compound, functional, unrelaxed separation energy per unit area [J/m^2]
graphite/single-layer MoSi2N4, ML-r2SCAN+rVV10, 0.35
Ru(10-10)/single-layer WS2, ML-r2SCAN+rVV10, 1.57
Pd(100)/single-layer GeS, ML-r2SCAN+rVV10, 2.96
monolayer HfSe2 on Bi(0001), ML-r2SCAN+rVV10, 0.29